Estimated by a model fitted to DFT

Crystal  Theory  Ideal work of separation [J/m²]
orthorhombic Li2PdO2 (001)/trigonal CaI2 (0001) stack  estimated r²SCAN+rVV10  0.23